Estimates, from a fitted model

ML-estimated m_e* [m_e]:
Tl0.8K0.2F (space group Pbcm) = 0.50
Co₂ZnSe₄ = 0.83
Pb₀.₃₃Sn₀.₆₇S = 0.252
Eu₂CsSe₆ = 0.88
GeN = 0.445
Cd3In6PtSe14 = 0.138